Estimates, from a fitted model

Table. ML-estimated modulus of rigidity [GPa].
ordered Sr1.5Ca0.5SnO3: 34.9
Ba0.92Ni4Sb7.2Ge4.8: 44.8
LaNd2Ga2Al3Pd2: 40.8
Sr2Zn7AsP5: 42.4
TmP: 66
Ti0.3W0.7C: 223
Li3AlI6: 6.8
Mn0.8La0.2: 35.6
MgH3: 29.7
Rb2Ba2Ge2S7: 12.1
Ibam Ba2LiGaP2: 27.8
Y4AlSi4PS18: 24.4
Ce2Ru2O5Se2: 51
La2GaNi9: 56
SiCd2: 33.3
Ru2YGa2: 47.4